Output of a DFT surrogate.

We ran ML-r2SCAN on W at infinite dilution in body-centered cubic niobium and found that its ΔH_sol (elemental solute reference) is -0.05 eV.
We ran ML-evGW0 on Al₁₄RuSeS₂₂ (space group R3̄m) and found that its predicted energy gap is 1.54 eV.
When the PbBrF (001) [P4/nmm]/GeSe (112̄0) [R3m] interface is calculated with ML-r2SCAN+rVV10 with HSE06 band edges, the valence-band edge of PbBrF above that of GeSe is -2.71 eV.
We ran ML-r2SCAN on Y₂RhPd (space group Fm3̄m) and found that its predicted energy gap is 0.00 eV.
We ran ML-r2SCAN on a Ni contact on CdS (101̄0) and found that its specific interface energy γi is 1.12 J/m².
We ran ML-r2SCAN+rVV10 with HSE06 band edges on the CoAl₂O₄ (100) [Fd3̄m]/Zn₃P₂ (100) [P4₂/nmc] interface, lattice match 3 and found that its valence-band edge of CoAl₂O₄ above that of Zn₃P₂ is -2.12 eV.
When Co₄Ta₂O₉ (space group P3̄c1) (for T = 300 K) is calculated with ML-r2SCAN, the lattice thermal conductivity κl in the absence of isotopic disorder is 4.8 W/(m·K).
We ran ML-r2SCAN on the (001) facet of lithium monophosphide (space group I4₁/a) and found that its surface energy is 0.49 J/m².